Machine-learning estimates, not calculations

| Formula | Case | Functional | Stabilization energy of the pair in Be_Hf(-2) + F_O(-1) → Be_Hf–F_O(-3) [eV] |
|---|---|---|---|
| polar orthorhombic HfO2 | F on the O sublattice next to Be substituting for Hf | surrogate HSE06 | 0.59 |